Properties predicted by machine learning for known or invented materials:

crystal; space group; system; functional; result
IrCa₂O₄; #61; 300 K; ML-r2SCAN; lattice thermal conductivity without isotope scattering 5.0 W m-1 K-1
TiZrCa₂Ge₂O₁₀; #2; -; ML-r2SCAN; directionally averaged lattice thermal conductivity κ_l at room temperature for a monoisotopic composition (Peierls–Boltzmann equation, r2SCAN) 3.18 W m-1 K-1
RbNaYAg(BO3)2; P21/c; temperature: 300; ML-r2SCAN; directionally averaged lattice thermal conductivity κ_l at room temperature for a monoisotopic composition (Peierls–Boltzmann equation, r2SCAN) 1.20 W m-1 K-1
YCa₂PO₆; #7; 300 K; ML-r2SCAN; lattice thermal conductivity without isotope scattering 2.07 W m-1 K-1
Hg14Te5Se13; C2/c; at 300 K; ML-r2SCAN+rVV10; lattice thermal conductivity without isotope scattering 0.35 W m-1 K-1
Zr2Ni2InBi; I-42d; at 300 K; ML-r2SCAN; lattice thermal conductivity without isotope scattering 10.1 W m-1 K-1
germanium monosulfide; #166; 300 K; ML-r2SCAN+rVV10; lattice thermal conductivity without isotope scattering 7.3 W m-1 K-1
Ga₈Te₃As₉N; #4; 300 K; ML-r2SCAN; lattice thermal conductivity without isotope scattering 6.6 W m-1 K-1
Cu3VS4; P-43m; temperature: 300; ML-r2SCAN; directionally averaged lattice thermal conductivity κ_l at room temperature for a monoisotopic composition (Peierls–Boltzmann equation, r2SCAN) 9.3 W m-1 K-1
PtMgO₃; #161; 300 K; ML-r2SCAN; lattice thermal conductivity without isotope scattering 40 W m-1 K-1
Al₃GaBe₂O₈; #14; 300 K; ML-r2SCAN; lattice thermal conductivity without isotope scattering 21.2 W m-1 K-1
InZn₂AgS₄; #82; -; ML-r2SCAN+D4; directionally averaged lattice thermal conductivity κ_l at room temperature for a monoisotopic composition (Peierls–Boltzmann equation, r2SCAN) 3.6 W m-1 K-1
SrNa₁₆Ba₇Se₁₆; #166; temperature: 300; ML-r2SCAN+rVV10; directionally averaged lattice thermal conductivity κ_l at room temperature for a monoisotopic composition (Peierls–Boltzmann equation, r2SCAN) 2.29 W m-1 K-1
Fe₂Ba₂LiN₃; #15; 300 K; ML-r2SCAN; lattice thermal conductivity without isotope scattering 3.6 W m-1 K-1
InYSm₂O₆; #14; 300 K; ML-r2SCAN; lattice thermal conductivity without isotope scattering 2.67 W m-1 K-1
AuZnSmSrO₆; #7; 300 K; ML-r2SCAN; lattice thermal conductivity without isotope scattering 3.08 W m-1 K-1